Machine-learned estimates follow: all values approximate what the named method would give, and none is a calculation or measurement. Some random noise has been added.

The separation energy per unit area (after relaxation, impurity kept on the side that minimizes the energy) that ML-r2SCAN+rVV10 assigns to Cd(0001) deposited over sulfur impurities at 1.1e15 cm⁻² on SnO(001) (remark: this method failed a lab check: a work of adhesion's change between two substrates) is 0.27 J m⁻².
Applied to an overlayer of CuPd(110) on LaAlO3(10-14) with 2/3 ML of sulfur at the buried interface (remark: not checked against measurements), ML-r²SCAN gives the relaxed interfacial work of separation as 0.5 J m⁻².
For the Cu(111)/baddeleyite-structured HfO2(-111) boundary decorated with a sheet density of 6.9e14 chromium atoms per cm² (remark: this method failed a lab check: a work of adhesion's change between two substrates), we find the ML-r2SCAN+rVV10 work of separation (relaxed, with the impurity staying on whichever surface gives the lower energy) to be about 1.63 J m⁻².
With ML-r²SCAN, the film-substrate work of separation (including relaxation, with the impurity remaining on the surface where it is more stable) for Ta(110) on ZrO2-terminated BaZrO3(001) with 12.8 atoms/nm² of hydrogen trapped beneath the film (remark: not checked against measurements) is about 0.6 J m⁻².
Modelling a vacant site bordered by two Sn and one Sb in substitutional positions in diamond-cubic germanium (Fd-3m) with ML-HSE06, one finds that the total binding energy (neutral cluster relative to all its separate neutral parts, positive if bound) is 2.7 eV.
We consider La(111) deposited over boron at an areal density of 9.0 nm^-2 on TiN(001) (remark: this method has passed no lab check, and failed one on pairs that react), for which the ML-r2SCAN+rVV10 relaxed adhesion energy (work per area to split the interface, minimized over which surface keeps the impurity) is about 2.1 J m⁻².
